Neural-network predictions (not first-principles results).

According to ML-r2SCAN shifted to the HSE06 gap, AlCuKF₆ (No. 163) has an onset of direct absorption at 10 per μm of 7.15 eV.
According to ML-r2SCAN+rVV10 shifted to the HSE06 gap, FrNa₂K₃Br₆ (No. 12) has an onset of direct absorption at 10 per μm of 6.12 eV.
At the ML-r2SCAN shifted to the HSE06 gap level, TlAgW2O6 (C2/c) shows an onset of direct absorption at 10 per μm of 3.44 eV.
At the ML-r2SCAN shifted to the HSE06 gap level, K₂CTaPO₇ (No. 11) shows an onset of direct absorption at 10 per μm of 5.09 eV.
According to ML-r2SCAN+rVV10 shifted to the HSE06 gap, C₁₂H₁₂NO₂As (No. 4) has an onset of direct absorption at 10 per μm of 4.26 eV.
According to ML-r2SCAN+U shifted to the HSE06 gap, Sr3CoRhO6 (C2/c) has an onset of direct absorption at 10 per μm of 1.80 eV.
At the ML-r2SCAN shifted to the HSE06 gap level, In₃Zn₄Ta₂Sc₃S₁₈ (No. 74) shows an onset of direct absorption at 10 per μm of 2.43 eV.
According to ML-r2SCAN shifted to the HSE06 gap, Ag₇Cu₄La₇BaS₁₈ (No. 1) has an onset of direct absorption at 10 per μm of 2.90 eV.